Formula & Symmetry & Case & Theory & Result \\
\hline
F11 Hf2 La1 & Ibam & at 300 K & ML-r²SCAN & median phonon group velocity (heat-carrying modes) 2.06 km/s \\
Gd2Zr2O7 & Fd-3m & - & ML-r2SCANh, of the electrons alone, at long wavelengths & n 2.07 \\
O10 S3 Yb2 & Cmc2$_{1}$ & - & ML-r2SCAN+rVV10 & zero-point energy (ZPE) 86 meV per atom \\
Mo1 N3 Y1 & P2$_{1}$/m & - & ML-r²SCAN & vibrational free energy F$_{vib}$ at T = 100 K 71.7 meV per atom \\
Mg5Pt4Ga & P4/mmm & - & ML-r²SCAN & imaginary part of the interband dielectric function at 1.25 eV 31.8 \\
VSi17N24 & Pm & - & ML-r²SCAN & electronic polarizability volume 43.9 Å³ per formula unit \\
Hg1 P1 Rb1 Sc2 Se7 & Cc & - & ML-r²SCAN & volume 28.2 A^3/atom \\
Al1 O7 Ta1 W1 & P1 & - & ML-r2SCAN+rVV10 shifted to the HSE06 gap & ν$_{d}$ 24.3 \\
Ca1 S3 Ti1 & R-3c & - & ML-r2SCAN shifted to the HSE06 gap & direct absorption onset at α = 10 μm⁻¹ 1.57 eV \\
Ag1 Bi1 O2 & R-3m & at 300 K & ML-r²SCAN & median heat-carrier MFP 22.1 nm \\
Ag2MgSb2S6 & C2/c & - & ML-r2SCAN and r2SCAN+rVV10 & n 3.06 \\
Cs3 S3 Si1 & C2/m & - & ML-r2SCAN+rVV10 & 11 component of the elastic stiffness tensor in Voigt notation 36 GPa \\